Surrogate-model predictions

HfO2(110) (polar orthorhombic hafnia structure)–Au(001) interface by ML-predicted r2SCAN+rVV10 (remark: this method failed a lab check: a work of adhesion's change between two substrates) => work of separation 1.12 J/m²
face-centered cubic Al(100) grown on tetragonal Nb4O5(100) by ML-predicted r2SCAN+rVV10 => work of separation 2.77 J/m²
inverse perovskite Ti3InN(100) grown on tetragonal NbAs(101) by ML-predicted r2SCAN+rVV10 => work of separation 3.12 J/m²
rock-salt NbN(100) grown on ε-GaSe(0001) by ML-predicted r2SCAN+rVV10 (remark: this method failed a lab check: work of separation) => work of separation 0.77 J/m²
rhombohedral As(0001) grown on hexagonal TaB2(0001) by ML-predicted r2SCAN+rVV10 => work of separation 2.21 J/m²
cubic RbBr(100) grown on tetragonal SnO2(100) by ML-predicted r2SCAN+rVV10 => work of separation 0.35 J/m²
cubic Fe(100) grown on B1 KF(100) by ML-predicted r2SCAN+rVV10 (remark: this method failed a lab check: work of separation) => work of separation 0.07 J/m²
cubic LaAlO3(110) grown on cubic Cu3VS4(110) by ML-predicted r2SCAN+rVV10 => work of separation 1 J/m²
hexagonal AlB2(0001) grown on cubic GaAs(111)A by ML-predicted r2SCAN+rVV10 (remark: this method failed a lab check: work of separation) => work of separation 1.56 J/m²
NaCl-type HgPo(100) grown on rhombohedral AlF3(01-12) by ML-predicted r2SCAN+rVV10 (remark: this method failed a lab check: work of separation) => work of separation 0.36 J/m²
hexagonal AuSn(10-10) grown on B1 TbTe(100) by ML-predicted r2SCAN+rVV10 => work of separation 1.09 J/m²
Ca(111) on Si2N2O(010) (sinoite structure) by ML-predicted r2SCAN+rVV10 (remark: this method failed its lab check) => work of separation 2.46 J/m²